# Values estimated by a neural network for materials that may not exist (not calculations)

the orthorhombic FeP2(010)/rhombohedral GeTe(11-20) interface was studied in ML-r²SCAN+rVV10 with HSE06 band edges, where its valence band offset of the film with respect to the substrate equals -1.23 eV.

Within ML-DFT-r2SCAN, the Ca3Mo/amorphous Al2O3 interface, with 4.5 O/nm² at the interface (remark: a learned potential made the glass; this method failed a lab check) is found to have a gate electrode EWF of 3.19 eV.

Within ML-DFT-r2SCAN, a-Hf24.7Si9.1O62.8N3.3 (remark: a learned potential made the glass) is found to have a DC dielectric constant of 14.2.

Within ML-DFT-r2SCAN, the InCu4Mn (11-23) surface (space group P6_3mc) is found to have a surface energy σ of 1.56 J/m2.

I4/mcm TlInSe2(100) on P63/mmc Na3P(0001), fit 2 was studied in ML-r²SCAN+rVV10 with HSE06 band edges, where its valence band offset of the film with respect to the substrate equals -1.00 eV.

Within ML-DFT-r2SCAN, BaZn2F6 (space group C2/m) is found to have an electron effective mass of 0.55 mₑ.

the Fe7H5S6O6 (13-3) surface (space group Cm) was studied in ML-r²SCAN+U+rVV10, where its E_vac − E_VBM equals 5.57 eV.

Ta2O2N (space group P1) was studied in ML-DFT-r2SCAN, where its rigidity modulus equals 132 GPa.

Within ML-DFT-r2SCAN, Hf2Au on α-Ga2O3(0001) is found to have an interfacial energy σ of -4.33 J/m2.

The (311) surface of Ta9Cr3Fe6Ge2C (space group Fd-3m) was studied in an ML model of the study of adsorption in HSE06+D4 (starting from r²SCAN's structures), where its energy of adsorption of CO from the D4-corrected HSE06 hybrid functional equals -3.33 eV.

Co3W2Si Laves phase was studied in ML-DFT-r2SCAN, where its bare plasma frequency ω_pl equals 3.00 eV.

Fe in dilute solid solution in Ag (space group I-43m) was studied in ML-DFT-r2SCAN, where its solution enthalpy referenced to the pure solute element equals 1.17 eV.

TiGd9Ba2O15 (space group P6_322) was studied in ML-r²SCAN+U, where its hole effective mass equals 8.9 mₑ.

the amorphous SmNbO4–GaN interface was studied in ML-r²SCAN with hybrid band edges (remark: a learned potential made the glass; this method failed a lab check; 4f levels left out), where its electron barrier height equals 1.18 eV.

Within ML-r²SCAN+rVV10, bilayer TaFeS4 (remark: this method failed a lab check) is found to have a separation energy per unit area of 0.339 J/m2.

crystalline TiC on amorphous HfSiO4 with 4.5 O/nm² between them was studied in ML-DFT-r2SCAN (remark: a learned potential made the glass), where its rigid work of separation equals 2.59 J/m2.

Within ML-DFT-HSE06, Er2Sc2Se3S3O24 (space group Cm) is found to have a high-frequency dielectric constant ε_∞ of 2.69.

the cubic TbHg(110)/hexagonal SrPd5(10-10) interface was studied in ML-r²SCAN+rVV10 (remark: this method failed a lab check), where its work of separation per unit area equals 3.75 J/m2.

ScAsIrPdO8 (space group P2_1/c) was studied in ML-r²SCAN+rVV10, where its predicted electronic band gap equals 0.06 eV.

AsOBr2 (space group C2/m) was studied in ML-r²SCAN+rVV10, where its hole effective mass equals 1.46 mₑ.

CaGe on ZnO(10-10) was studied in ML-DFT-r2SCAN, where its interfacial energy σ equals -1.69 J/m2.

Ag11IrY (space group C2/m) was studied in ML-DFT-r2SCAN, where its bulk modulus B_0 equals 106 GPa.

A neutral Ga-site vacancy (V_Ga) in Pd8GaY3 (space group R3m) (Ga-rich conditions) was studied in ML-DFT-r2SCAN, where its defect formation energy equals 1.34 eV.

Within ML-DFT-HSE06, the MgCaO2 (012) surface (space group P2/m) (from the bulk band edges) is found to have an E_vac − E_VBM of 5.25 eV.